# Approximate values from a learned model for materials that may not exist

[ML-DFT-r2SCAN] NaCaVO4 (Cmcm): mean electron effective mass = 3.3 electron masses
[ML-DFT-r2SCAN] Sr2K3SbO6 (C2/m): mean electron effective mass = 0.43 electron masses
[ML-r2SCAN+U] Na6BaTi8O20 (R-3): mean electron effective mass = 6.6 electron masses
[ML-DFT-r2SCAN] SrSeO4 (Cmce): mean electron effective mass = 0.57 electron masses
[ML-DFT-r2SCAN] KMoSbO6 (Ima2): mean electron effective mass = 3.3 electron masses
[ML-DFT-r2SCAN] Sr3ZrO5 (Pnma): mean electron effective mass = 0.79 electron masses
[ML-r2SCAN+rVV10] C10H12I4CoBi2 (P-1): mean electron effective mass = 7.7 electron masses
[ML-r2SCAN+rVV10] PCNO2F2 (I-4): mean electron effective mass = 4.5 electron masses
[ML-r2SCAN+U] CaCo11O20 (Ima2): mean electron effective mass = 12.0 electron masses
[ML-DFT-r2SCAN] RbBa2Gd2Cr2H17 (P21212): mean electron effective mass = 3.0 electron masses
[ML-DFT-r2SCAN] Y2GeS5 (P21/c): mean electron effective mass = 1.45 electron masses
[ML-r2SCAN+rVV10] CsK2Hf2BiS7 (P21/c): mean electron effective mass = 0.89 electron masses
[ML-DFT-r2SCAN] MgV3H4Cl4O4 (P-1): mean electron effective mass = 11.4 electron masses
[ML-r2SCAN+rVV10] C24Li30Cd2N2O10 (P-1): mean electron effective mass = 1.72 electron masses
[ML-DFT-r2SCAN] AlSb: mean electron effective mass = 0.33 electron masses
[ML-r2SCAN+rVV10] C8H16MnN8O6 (P21/c): mean electron effective mass = 8.9 electron masses